Surrogate-model predictions

formula, system, method, result
monoclinic HfO2, aluminum at a hafnium site paired with a nitrogen atom at an interstitial site, ML-HSE06, defect-pair binding energy for Al_Hf(-1) + N_i(+1) → Al_Hf–N_i(0) 1.38 eV
4H-SiC, complex of the K_i defect and a vacant Si site at nearest-neighbour separation, ML-predicted HSE06, stabilization energy of the pair in v_Si(-3) + K_i(+1) → v_Si–K_i(-2) 3.38 eV
m-ZrO2, Ti_Zr substitutional defect immediately neighbouring one K atom in an interstitial position, ML-estimated HSE06, "energy lowering upon pairing, Ti_Zr(-1) + K_i(+1) → Ti_Zr–K_i(0) 0.71 eV"